# A fitted model's guesses for real and hypothetical materials (not first-principles results)

Crystal & Space group & Theory & Result \\
\hline
LiTbTe2 & R-3m & ML-r2SCAN shifted to the HSE06 gap & direct absorption edge (α = 10 μm⁻¹) 2.79 eV \\
K$_{4}$Co$_{3}$F$_{10}$ & #2 & ML-r2SCAN+U & Ranganathan–Ostoja-Starzewski anisotropy index 0.264 \\
ordered LiYSi$_{0.25}$Ge$_{0.75}$O$_{4}$ & #7 & ML-r2SCAN shifted to the HSE06 gap & direct absorption edge (α = 1 μm⁻¹) 6.29 eV \\
Pm-3m RuAl(100) on P-62m TaN(10-10) & - & ML-r2SCAN+rVV10 & work function difference (film minus the substrate) 0.39 eV \\